Output of a DFT surrogate for real and hypothetical materials (not first-principles results):

According to ML-r2SCAN+rVV10, C13H9ClN2O2S (space group P-1) has a m*_DOS,h of 7.8 mₑ.

According to ML-r²SCAN, SrReSiO5 (space group C2/c) has a min(E_non-FM) − EFM of -211 meV per magnetic atom.